These notes report only estimates from a machine-learned model of what the named methods would give, not calculations or measurements. Some random noise has been added.

Note that the ML-DFT-r2SCAN work of separation (relaxed separated slabs minus the joined interface, per unit area, with the impurity on its preferred side) for the Ag(111)/corundum-structured Al2O3(0001) boundary decorated with 7.3e14 H atoms per square centimetre (remark: not checked against measurements) is 0.3 J/m².
For reference, the ML-r²SCAN+rVV10 work of separation after relaxation for WSi2(001) coated with Co(0001), with 1.3e15 atoms/cm² of C at the boundary (remark: this method has passed no lab check, and failed one on pairs that react) is 2.3 J/m².
ML-DFT-r2SCAN puts the segregation energy (best interface site versus semiconductor bulk, negative values favour pile-up) for one Zn atom in an interstitial position at the plane of contact between Ir2Si and Si(111) (remark: an idealized interface) at -2.93 eV.
In ML-DFT-HSE06, the binding energy (positive if they attract) (between neutral defects) associated with an Y–Cr defect pair (Y_Si–Cr_i) in diamond cubic elemental silicon (Fd-3m) is about 2.21 eV.
The ML-DFT-HSE06 value of the binding energy E_b for neutral defects (energy released on pairing) for Br on Sb's site next to interstitial N in zinc-blende GaSb (F-43m) is 1.1 eV.
Our ML-DFT-HSE06 estimate of the binding energy (positive if they attract) (between neutral defects) for the ($\mathrm{Se_{Te}}$ + $\mathrm{Hf_{i}}$) complex in cubic CdTe is 0.14 eV.
The ML-DFT-r2SCAN result for the impurity-modified work of separation of a film of Na(110) on Ru-terminated RuSi(111) with Cl at a coverage of 1.33 ML at the interface (remark: not checked against measurements) is 0.62 J/m².
Note on Ni(111) deposited over 5.2 atoms of C per square nanometre on polar orthorhombic hafnia-structured ZrO2(100) (remark: not checked against measurements): work of separation (relaxed, with the impurity staying on whichever surface gives the lower energy) with ML-DFT-r2SCAN is 0.84 J/m².
Going by ML-DFT-r2SCAN, the bulk-to-interface segregation energy for one Cr atom in an interstitial position placed at the Mo3Si (A15)-on-SiGe(110) interface (remark: an idealized interface) should be -2.7 eV.
